Surrogate-model predictions

| Crystal | Space group | System | Theory | Remark | Result |
|---|---|---|---|---|---|
| 3C-SiC | - | Si-vacancy-assisted migration of Si-site Ba, doubly positive | ML-estimated HSE | - | migration barrier 6.09 eV |
| 2H-MoS2 | - | (Re_Mo + Ag_Mo) complex | ML-HSE | - | pairing energy (positive if bound) for EF at the CBM 0.87 eV |
| GaN | P63mc | Se migration by the interstitial mechanism, wurtzite, charge +2 | surrogate r²SCAN | - | migration barrier 1.17 eV |
| diamond-cubic Ge | - | (Vac_Ge + Zn_Ge) complex | ML-estimated HSE | - | pairing energy (positive if bound) for Zn_Ge^{2-} + Vac_Ge^{0} + 2 h⁺ -> (Zn_Ge–Vac_Ge)^{0} 1.34 eV |
| α-Al2O3 | R-3c | B on Al's site next to Hf on Al's site | ML-HSE | - | pairing energy (positive if bound) for EF at the CBM 1.87 eV |
| wurtzite AlN | - | (Sb_Al + As_Al) complex | ML-predicted HSE | - | pairing energy (positive if bound) for neutral pair from neutral constituents 0.84 eV |
| monoclinic ZrO2 | P21/c | La on Zr's site next to Re on Zr's site | ML-predicted HSE | shallow levels aren't counted | (2+/3+) charge transition level below the CBM 4.98 eV |
| α-quartz SiO2 | #154 | (Fe_i + Y_Si) complex | ML-predicted HSE | shallow levels aren't counted | (0/+) charge transition level above the VBM 2.89 eV |
| monoclinic HfO2 | #14 | (Sc_Hf + Mn_Hf) complex | ML-HSE | shallow levels aren't counted | (+/2+) charge transition level above the VBM 0.23 eV |
| bixbyite Sc2O3 | - | Sc-vacancy-assisted migration of Sc-site Nb, singly negative | surrogate r²SCAN | - | migration barrier 3.34 eV |
| rock salt MgO | - | O-vacancy-assisted migration of O-site P, singly positive | ML-estimated r²SCAN | - | migration barrier 2.96 eV |
| diamond cubic Si | - | complex of an interstitial vanadium atom and a substitutional Ge impurity | ML-estimated HSE | shallow levels aren't counted | (+/2+) charge transition level above the VBM 0.38 eV |
| sinoite (Si2N2O) | - | (Vac_O + Se_N) complex | ML-predicted HSE | shallow levels aren't counted | (+/3+) charge transition level below the CBM 6.03 eV |
| orthorhombic YF3 | - | Co diffusing interstitially, triply positive | ML-estimated r²SCAN | - | migration barrier 1.96 eV |
| wurtzite BeO | - | (Li_Be + C_O) complex | ML-estimated HSE | shallow levels aren't counted | (+/2+) charge transition level above the VBM 2.37 eV |
| tetragonal rutile SnO2 | - | (Be_Sn + Ag_Sn) complex | ML-HSE | - | pairing energy (positive if bound) for Ag_Sn^{-} + Be_Sn^{-} -> (Ag_Sn–Be_Sn)^{2-} 0.93 eV |
| antiferrodistortive SrTiO3 | - | (P_O + Nb_Sr) complex | surrogate HSE | - | pairing energy (positive if bound) for neutral pair from neutral constituents 2.13 eV |
| bixbyite In2O3 | #206 | (Ge_In + B_In) complex | ML-estimated HSE | shallow levels aren't counted | (+/2+) charge transition level below the CBM 2.02 eV |
| ZrSiO4 | I41/amd | Ag on Si's site next to Sn on Si's site | estimated HSE | - | pairing energy (positive if bound) for Ag_Si^{0} + Sn_Si^{0} -> (Ag_Si–Sn_Si)^{0} 0.17 eV |
| AlAs | F-43m | Sb migration by the interstitial mechanism, zinc-blende, charge +1 | ML-predicted r²SCAN | - | migration barrier 0.87 eV |
| zircon-type HfSiO4 | - | N diffusing interstitially, singly positive | ML-estimated HSE | - | migration barrier 1.86 eV |
| cubic diamond (C) | - | (H_i + B_C) complex | estimated HSE | shallow levels aren't counted | (2−/−) charge transition level above the VBM 5.05 eV |
| zinc-blende InP | F-43m | W on In's site next to interstitial Be | ML-estimated HSE | - | pairing energy (positive if bound) for EF at midgap -0.07 eV |
| rutile TiO2 | #136 | (C_i + Al_Ti) complex | ML-HSE | shallow levels aren't counted | (3+/4+) charge transition level above the VBM 0.14 eV |
| GaAs | F-43m | Cl migration by the vacancy mechanism, zinc-blende, on As's site, paired with a vacancy of As, charge +3 | ML-predicted r²SCAN | - | migration barrier 2.35 eV |
| fluorite-type NiSi2 | - | Si-vacancy-assisted migration of Si-site Be | estimated r²SCAN | - | migration barrier 1.64 eV |
| cubic CdTe | - | (Mn_i + F_Te) complex | estimated HSE | shallow levels aren't counted | (−/0) charge transition level above the VBM 1.47 eV |
| Au | Fm-3m | H migration by the vacancy mechanism, fcc, on Au's site, paired with a vacancy of Au | ML-predicted r²SCAN | - | migration barrier 0.5 eV |
| InGaZnO4 | P2/m | W on In's site next to interstitial F, an ordered alloy | estimated HSE | - | pairing energy (positive if bound) for EF at the CBM 0.6 eV |
| zinc blende GaP | - | (H_i + F_P) complex | ML-HSE | shallow levels aren't counted | (−/0) charge transition level below the CBM 0.56 eV |
| hexagonal La2O3 | P-3m1 | P on O's site next to Te on O's site | ML-HSE | shallow levels aren't counted | (5+/7+) charge transition level above the VBM 1.54 eV |
| garnet Y3Al5O12 | - | La diffusing interstitially, triply positive | ML-predicted HSE | - | migration barrier 1.78 eV |